According to an ML model of a learned potential, glassy tantalum silicon lanthanum oxynitride (Ta<sub>0.67</sub>Si<sub>0.26</sub>La<sub>0.07</sub>O<sub>1.223</sub>N<sub>0.718</sub>) has a ρ of 6.09 g/cc.
At the ML model of a learned potential level, amorphous Ge25Si17Te51Se7 shows a ρ of 4.65 g/cc.
According to an ML model of a learned potential, glassy Se<sub>0.34</sub>Ge<sub>0.31</sub>Te<sub>0.21</sub>Ga<sub>0.14</sub> has a ρ of 4.92 g/cc.
At the ML model of a learned potential level, glassy Se<sub>0.58</sub>Sb<sub>0.2</sub>Te<sub>0.18</sub>In<sub>0.04</sub> shows a ρ of 5.20 g/cc.
At the ML model of a learned potential level, glassy Si<sub>0.46</sub>Y<sub>0.38</sub>Al<sub>0.16</sub>O<sub>1.73</sub> shows a ρ of 3.55 g/cc.
According to an ML model of a learned potential, glassy S<sub>0.73</sub>Te<sub>0.14</sub>Sb<sub>0.13</sub> has a ρ of 3.39 g/cc.
According to an ML model of a learned potential, glassy Se<sub>0.59</sub>As<sub>0.41</sub> has a ρ of 4.24 g/cc.
At the ML model of a learned potential level, amorphous Ge32Si5S63 shows a ρ of 2.68 g/cc.
At the ML model of a learned potential level, glassy Y<sub>0.44</sub>Al<sub>0.41</sub>Si<sub>0.12</sub>Ti<sub>0.03</sub>O<sub>1.57</sub> shows a ρ of 3.97 g/cc.
According to an ML model of a learned potential, amorphous Ge18Si16Te66 has a ρ of 4.77 g/cc.
At the ML model of a learned potential level, glassy S<sub>0.56</sub>As<sub>0.21</sub>Se<sub>0.1</sub>Si<sub>0.08</sub>Ge<sub>0.05</sub> shows a ρ of 2.68 g/cc.
According to an ML model of a learned potential, amorphous Ge26Sb18Te33S23 has a ρ of 4.90 g/cc.
According to an ML model of a learned potential, amorphous Ge75V25 oxynitride with 37% N has a ρ of 3.96 g/cc.
At the ML model of a learned potential level, glassy Se<sub>0.54</sub>As<sub>0.32</sub>Si<sub>0.14</sub> shows a ρ of 3.73 g/cc.
At the ML model of a learned potential level, glassy silicon lanthanum aluminum oxynitride (Si<sub>0.81</sub>La<sub>0.13</sub>Al<sub>0.06</sub>O<sub>1.013</sub>N<sub>0.595</sub>) shows a ρ of 3.25 g/cc.
At the ML model of a learned potential level, glassy silicon yttrium scandium oxynitride (Si<sub>0.92</sub>Y<sub>0.06</sub>Sc<sub>0.02</sub>O<sub>1.707</sub>N<sub>0.169</sub>) shows a ρ of 2.47 g/cc.
At the ML model of a learned potential level, amorphous Si42La38O11Y9 oxynitride with 31% N shows a ρ of 4.81 g/cc.
At the ML model of a learned potential level, glassy Se<sub>0.43</sub>Sb<sub>0.3</sub>As<sub>0.17</sub>Ge<sub>0.1</sub> shows a ρ of 5.01 g/cc.
At the ML model of a learned potential level, amorphous Sb18As20Se62 shows a ρ of 4.70 g/cc.
At the ML model of a learned potential level, glassy As<sub>0.43</sub>Ge<sub>0.39</sub>Al<sub>0.13</sub>Te<sub>0.05</sub> shows a ρ of 4.71 g/cc.
At the ML model of a learned potential level, amorphous Sc45Ti35Si20 oxide shows a ρ of 3.67 g/cc.
According to an ML model of a learned potential, amorphous Si17Sb13Te70 has a ρ of 5.06 g/cc.
At the ML model of a learned potential level, amorphous Si59Ta22Y19 oxide shows a ρ of 3.94 g/cc.
According to an ML model of a learned potential, glassy silicon tantalum oxynitride (Si<sub>0.78</sub>Ta<sub>0.22</sub>O<sub>1.867</sub>N<sub>0.162</sub>) has a ρ of 3.37 g/cc.
According to an ML model of a learned potential, glassy La<sub>0.41</sub>Si<sub>0.36</sub>Al<sub>0.23</sub>O<sub>1.68</sub> has a ρ of 4.30 g/cc.
At the ML model of a learned potential level, glassy silicon aluminum yttrium oxynitride (Si<sub>0.6</sub>Al<sub>0.29</sub>Y<sub>0.11</sub>O<sub>1.096</sub>N<sub>0.47</sub>) shows a ρ of 3.02 g/cc.
At the ML model of a learned potential level, glassy aluminum silicon yttrium oxynitride (Al<sub>0.49</sub>Si<sub>0.4</sub>Y<sub>0.11</sub>O<sub>1.236</sub>N<sub>0.309</sub>) shows a ρ of 3.07 g/cc.
According to an ML model of a learned potential, glassy Ti<sub>0.39</sub>Ta<sub>0.34</sub>La<sub>0.27</sub>O<sub>2.03</sub> has a ρ of 6.01 g/cc.
At the ML model of a learned potential level, glassy S-Ge (10 at.% Ge, balance S) shows a ρ of 2.12 g/cc.
At the ML model of a learned potential level, glassy Te<sub>0.58</sub>Se<sub>0.23</sub>Ge<sub>0.13</sub>Si<sub>0.06</sub> shows a ρ of 4.87 g/cc.
According to an ML model of a learned potential, amorphous Ga39Te30Se31 has a ρ of 4.82 g/cc.
At the ML model of a learned potential level, glassy magnesium silicon tantalum oxynitride (Mg<sub>0.68</sub>Si<sub>0.25</sub>Ta<sub>0.07</sub>O<sub>1.199</sub>N<sub>0.104</sub>) shows a ρ of 3.45 g/cc.